{"formula": "MgCd₂S₃", "sg": "Imm2", "case": "Pt_Cd, growth conditions most conducive to defect formation", "xc": "ML-r2SCAN with HSE06 band edges", "remark": "further charges may be stable", "midgap formation energy [eV]": 2.17}
{"formula": "SrBe₂N₂", "sg": "P3̄m1", "case": "Beᵢ, growth conditions most conducive to defect formation", "xc": "ML-r2SCAN with HSE06 band edges", "remark": "further charges may be stable", "midgap formation energy [eV]": 1.25}
{"formula": "orthorhombic CaSnO₃", "case": "Al_Sn", "xc": "an ML model of the study of a defect (r2SCAN, against HSE06's band edges, with one trapped carrier's self-interaction removed)", "remark": "further charges may be stable", "mid-gap defect formation energy in the most favourable chemical-potential limit [eV]": 1.03}
{"formula": "MgSe", "sg": "P4/nmm", "case": "Seᵢ, growth conditions most conducive to defect formation", "xc": "ML-r2SCAN+rVV10 with HSE06 band edges", "remark": "further charges may be stable", "midgap formation energy [eV]": 1.36}
{"formula": "AgGaTeSe", "sg": "I2₁2₁2₁", "case": "Beᵢ", "xc": "an ML model of the study of a defect (r2SCAN+rVV10, against HSE06's band edges)", "remark": "further charges may be stable", "mid-gap defect formation energy in the most favourable chemical-potential limit [eV]": 2.39}
{"formula": "BaSn₂O₃", "sg": "C2/c", "case": "La_Ba, growth conditions most conducive to defect formation", "xc": "ML-r2SCAN with HSE06 band edges", "remark": "further charges may be stable", "midgap formation energy [eV]": 0.37}
{"formula": "Al₃NbO₆", "sg": "Cmcm", "case": "Hᵢ", "xc": "an ML model of the study of a defect (r2SCAN, against HSE06's band edges)", "remark": "further charges may be stable", "mid-gap defect formation energy in the most favourable chemical-potential limit [eV]": 1.53}
{"formula": "Al₂O₃", "sg": "R3̄c", "case": "C_O, growth conditions most conducive to defect formation", "xc": "ML-r2SCAN with HSE06 band edges", "remark": "further charges may be stable", "midgap formation energy [eV]": 4.56}
{"formula": "Ba₃CeHf₂P₆", "sg": "C2", "case": "V_P, growth conditions most conducive to defect formation", "xc": "ML-r2SCAN with HSE06 band edges", "remark": "further charges may be stable", "midgap formation energy [eV]": 0.06}
{"formula": "Si2H2S3", "sg": "Pnma", "case": "Ge on S's site", "xc": "an ML model of the study of a defect (r2SCAN+rVV10, against HSE06's band edges)", "remark": "further charges may be stable", "mid-gap defect formation energy in the most favourable chemical-potential limit [eV]": 2.25}
{"formula": "Y₈Si₇CO₂₈", "sg": "Cm", "case": "Mg_Y, growth conditions most conducive to defect formation", "xc": "ML-r2SCAN with HSE06 band edges", "remark": "further charges may be stable", "midgap formation energy [eV]": 0.00}
{"formula": "PdS", "sg": "P4₂/m", "case": "Hᵢ, growth conditions most conducive to defect formation", "xc": "ML-r2SCAN with HSE06 band edges", "remark": "further charges may be stable", "midgap formation energy [eV]": 0.32}
{"formula": "Bi2Mo3O12", "sg": "P21/c", "case": "interstitial H", "xc": "an ML model of the study of a defect (r2SCAN, against HSE06's band edges)", "remark": "further charges may be stable", "mid-gap defect formation energy in the most favourable chemical-potential limit [eV]": -0.13}
{"formula": "LaBi₃Te₆", "sg": "P2₁/m", "case": "N_Te, growth conditions most conducive to defect formation", "xc": "ML-r2SCAN+rVV10 with HSE06 band edges", "remark": "further charges may be stable", "midgap formation energy [eV]": 2.46}
{"formula": "AlN", "sg": "P4₂/mnm", "case": "In_Al, growth conditions most conducive to defect formation", "xc": "ML-r2SCAN with HSE06 band edges", "remark": "further charges may be stable", "midgap formation energy [eV]": 1.75}
{"formula": "CaAl₂O₄", "sg": "P2₁/m", "case": "N_O, growth conditions most conducive to defect formation", "xc": "ML-r2SCAN with HSE06 band edges", "remark": "further charges may be stable", "midgap formation energy [eV]": 1.60}
{"formula": "MgSiAsP", "sg": "Cc", "case": "V_As, growth conditions most conducive to defect formation", "xc": "ML-r2SCAN with HSE06 band edges", "remark": "further charges may be stable", "midgap formation energy [eV]": 2.84}
{"formula": "Al6Ge5", "sg": "R-3c", "case": "interstitial H, in the growth that favours it most", "xc": "ML-r2SCAN with HSE06 band edges", "remark": "further charges may be stable", "midgap formation energy [eV]": 1.41}
{"formula": "LaCuOS", "sg": "P4/nmm", "case": "Liᵢ, growth conditions most conducive to defect formation", "xc": "ML-r2SCAN with HSE06 band edges", "remark": "further charges may be stable", "midgap formation energy [eV]": 1.94}
{"formula": "K3ZnCu5GeBi6S16", "sg": "Pmn21", "case": "Zn on Cu's site, in the growth that favours it most", "xc": "ML-r2SCAN with HSE06 band edges", "remark": "further charges may be stable", "midgap formation energy [eV]": 0.32}
{"formula": "Zr3O3P2", "sg": "Cmcm", "case": "V on Zr's site", "xc": "an ML model of the study of a defect (r2SCAN, against HSE06's band edges, with one trapped carrier's self-interaction removed)", "remark": "further charges may be stable", "mid-gap defect formation energy in the most favourable chemical-potential limit [eV]": 2.13}
{"formula": "HgO", "sg": "P3m1", "case": "In_Hg, growth conditions most conducive to defect formation", "xc": "ML-r2SCAN with HSE06 band edges", "remark": "further charges may be stable", "midgap formation energy [eV]": -0.05}
{"formula": "ZnAl₂Te₄", "sg": "I4̄", "case": "Naᵢ, growth conditions most conducive to defect formation", "xc": "ML-r2SCAN+rVV10 with HSE06 band edges", "remark": "further charges may be stable", "midgap formation energy [eV]": 0.84}
{"formula": "Cs₂GaSb₂", "sg": "Pnma", "case": "Hᵢ, growth conditions most conducive to defect formation", "xc": "ML-r2SCAN with HSE06 band edges", "remark": "further charges may be stable", "midgap formation energy [eV]": 1.34}